Machine-learning estimates, not calculations

Calculations on a hafnium antisite on the oxygen site next to lanthanum on the hafnium site (Hf_O–La_Hf) in m-HfO2 with ML-HSE06 yield a complex binding energy for neutral defects (energy cost of separating the pair) of 4.16 eV.